Machine-learning estimates, not calculations

estimated HSE gives the Mo_C-O_i complex in 4H-CSi [P63mc, hexagonal] (remark: shallow levels aren't counted) an acceptor ionization energy (-1/0) of 2.59 eV. ML-predicted HSE predicts that the Se_O-Cr_i complex in HfO2 [Pca21, orthorhombic] (remark: shallow levels aren't counted) has a trap depth Ec − Et (-3/-2) of 0.23 eV.